a-La29.4Y5.5Hf4.3O60.9 | ML-r2SCAN with HSE06's shift (remark: a learned potential made the glass; this method failed a lab check) | estimated band gap energy by the Tauc method: 5.04 eV
amorphous Mn59Pb25Si16 oxide | ML-r2SCAN with HSE06's shift (remark: a learned potential made the glass; this method failed a lab check) | estimated band gap energy by the Tauc method: 3.56 eV
amorphous Mg59Nb41 oxide | ML-r2SCAN with HSE06's shift (remark: a learned potential made the glass; this method failed a lab check) | estimated band gap energy by the Tauc method: 4.46 eV
a-Hf29.9Y8.4O40.1N21.6 | ML-r2SCAN with HSE06's shift (remark: a learned potential made the glass; this method failed a lab check) | estimated band gap energy by the Tauc method: 3.52 eV
amorphous Zr2Lu88Se10 | ML-r2SCAN with HSE06's shift (remark: a learned potential made the glass; this method failed a lab check) | estimated band gap energy by the Tauc method: 2.42 eV
a-Si24.3Al5.6La5.3O64.9 | ML-r2SCAN with HSE06's shift (remark: a learned potential made the glass; this method failed a lab check) | estimated band gap energy by the Tauc method: 6.64 eV
amorphous germanium-tellurium-selenium (47 at.% Ge, 31 at.% Te and 22 at.% Se) | ML-r2SCAN with HSE06's shift (remark: a learned potential made the glass; this method failed a lab check) | estimated band gap energy by the Tauc method: 0.52 eV
amorphous germanium-silicon-arsenic-tellurium (16 at.% Ge, 9 at.% Si, 4 at.% As and 71 at.% Te) | ML-r2SCAN with HSE06's shift (remark: a learned potential made the glass; this method failed a lab check) | estimated band gap energy by the Tauc method: 0.68 eV
a-Ta13Nb8.4Al7.1Si2.5O69 | ML-r2SCAN with HSE06's shift (remark: a learned potential made the glass; this method failed a lab check) | estimated band gap energy by the Tauc method: 4.48 eV
a-Ge26.8Sc13.8O29.7N29.7 | ML-r2SCAN with HSE06's shift (remark: a learned potential made the glass; this method failed a lab check) | estimated band gap energy by the Tauc method: 3.59 eV
amorphous Ti58Ta42 oxynitride with 6% N | ML-r2SCAN with HSE06's shift (remark: a learned potential made the glass; this method failed a lab check) | estimated band gap energy by the Tauc method: 3.88 eV
amorphous (SiO$_{2}$)$_{0.642}$(Ta$_{2}$O$_{5}$)$_{0.258}$(HfO$_{2}$)$_{0.101}$ | ML-r2SCAN with HSE06's shift (remark: a learned potential made the glass; this method failed a lab check) | estimated band gap energy by the Tauc method: 5.13 eV
amorphous La34Nb30Co19Ti17 oxide | ML-r2SCAN with HSE06's shift (remark: a learned potential made the glass; this method failed a lab check) | estimated band gap energy by the Tauc method: 4.31 eV
a-Si28.1Sr3.5Mg1.8Ge1.8O64.9 | ML-r2SCAN with HSE06's shift (remark: a learned potential made the glass; this method failed a lab check) | estimated band gap energy by the Tauc method: 6.27 eV
amorphous arsenic-tellurium (8 at.% As and 92 at.% Te) | ML-r2SCAN with HSE06's shift (remark: a learned potential made the glass; this method failed a lab check) | estimated band gap energy by the Tauc method: 0.49 eV
amorphous Si16In20As5Se59 | ML-r2SCAN with HSE06's shift (remark: a learned potential made the glass; this method failed a lab check) | estimated band gap energy by the Tauc method: 1.70 eV